Surrogate-model predictions for real and hypothetical materials (not calculations):

ML-r2SCAN+rVV10 predicts that a-Sn0.18Ge0.15Se0.67 (remark: a learned potential made the glass) has a dens. of 4.67 g/cm³.
ML-r2SCAN+rVV10 predicts that a-In0.22Ge0.35Sb0.17Se0.26 (remark: a learned potential made the glass) has a dens. of 5.64 g/cm³.